The numbers that follow are not calculations or measurements: all are machine-learned estimates of what the specified method would give. Some random noise has been added.

Method: ML-r2SCAN; property: interface segregation energy; structure: the VGe2/SiGe(110) interface with an extra Zn atom between lattice sites (remark: an idealized interface); value: about -2.1 eV.
Density functional theory with ML-r2SCAN puts the dopant segregation energy (best interface site relative to the semiconductor interior, negative if the interface is preferred) for a single Pt interstitial at the junction of NbGe2 and Si(110) (remark: an idealized interface) at about -2.5 eV.
For interstitial Al at the boundary between Ge(111) and a film of Mo3Si (A15) (remark: an idealized interface), the interfacial dopant segregation energy expected from ML-r2SCAN is about -3.2 eV.
The interfacial dopant segregation energy obtained with ML-r2SCAN for an interface between Hf5Ga3 and SiGe(001) containing substitutional Ga on the Si site (remark: an idealized interface) is about -0.44 eV.
Turning to Ga at a site normally held by Si where TiRu (relaxed from COD 1537946) meets Si(001) (remark: an idealized interface), the ML-r2SCAN segregation energy amounts to -0.8 eV.
Within the ML-r2SCAN approximation, the minimum segregation energy (interface minus semiconductor interior, at the most favourable site) for one Zn atom in an interstitial position at the junction of HfN (rock salt) and SiGe(110) (remark: an idealized interface) takes the value -2.1 eV.
For reference, the ML-r2SCAN interface segregation energy (referenced to the dopant inside the semiconductor, negative if the best interface site attracts it) for Pd at an interstitial site located at the Ge(001)/Mo2N boundary (remark: an idealized interface) is -0.8 eV.
ML-r2SCAN | Ga substituting for Si at the interface of ZrMo2 (relaxed from COD 1522745) on Si(001) (remark: an idealized interface) | energy of segregation (dopant at the optimal interface site minus dopant in the semiconductor) | -0.9 eV
The ML-r2SCAN data give the segregation energy per dopant atom for Au at an interstitial site at the boundary between Si(001) and a film of PtGe (remark: an idealized interface) as about -2.03 eV.
Next is substitutional Te on the Si site at an interface site in the TaB2 (AlB2 type)/Si(001) stack (remark: an idealized interface), where ML-r2SCAN puts the interfacial segregation energy (energy at the preferred interface site, taking the semiconductor interior as zero) at -1.51 eV.
System: the O_i defect at the plane of contact between amorphous Hf0.6Mg0.4O1.6 and Si(001) (remark: an idealized interface; a learned potential made the glass); functional: ML-r2SCAN; interfacial segregation energy: -1.4 eV.
